Estimated by a model fitted to DFT

| formula | system | method | complex binding energy, Se_O(0) + Co_i(0) → Se_O–Co_i(0) [eV] |
|---|---|---|---|
| theta-Al2O3 | Se at an O site paired with an extra, interstitial Co atom | estimated HSE06 | 0.43 |